According to ML-r2SCAN+rVV10 with HSE06 band edges, cubic ErSb(100) on monoclinic As2Te3(001) (remark: this method failed a lab check; 4f levels left out) has an electron barrier height of 0.20 eV.